1. GeS7Sb4 (space group P21/m, monoclinic): ML-r2SCAN+rVV10 shear modulus 16.5 GPa
2. AgHf15Sn16 (space group Cm, monoclinic): ML-DFT (r2SCAN) shear modulus 42.3 GPa
3. NaLiV2Mo2O12 (space group R3): ML-r2SCAN+rVV10 shear modulus 36.7 GPa
4. AlO4Pa (space group Cmcm, orthorhombic): ML-r2SCAN+U+rVV10 shear modulus 76 GPa
5. Ge4La3Mg7 (space group C2/m, monoclinic): ML-DFT (r2SCAN) shear modulus 41.7 GPa
6. Ba6Fe4In2O15 (space group P2/c, monoclinic): ML-r2SCAN+U shear modulus 44.0 GPa
7. Ag5Ga3 (space group C2/m): ML-DFT (r2SCAN) shear modulus 21.5 GPa
8. Au3Ca2La6Pt8Zn (space group C2/c, monoclinic): ML-r2SCAN+rVV10 shear modulus 24.9 GPa
9. Fe8GePt4Y4 (space group Pnnm, orthorhombic): ML-DFT-PBEsol shear modulus 57 GPa
10. CuHf3Nb2 (space group P-3m1, trigonal): ML-DFT (r2SCAN) shear modulus 38.6 GPa
11. CoNiO8W2 (space group Pc, monoclinic): ML-r2SCAN+U shear modulus 72 GPa
12. Al3Th (space group P63/mmc, hexagonal): ML-DFT (r2SCAN) shear modulus 47.7 GPa
13. B4GeO7 (space group P63mc, hexagonal): ML-DFT (r2SCAN) shear modulus 117 GPa
14. CoNb2 (space group Pa-3, cubic): ML-DFT-PBEsol shear modulus 72 GPa
15. BCaPt4 (space group P6/mmm, hexagonal): ML-DFT (r2SCAN) shear modulus 64 GPa
16. AgAu2NiSr8 (space group P2/m, monoclinic): ML-DFT (r2SCAN) shear modulus 10.1 GPa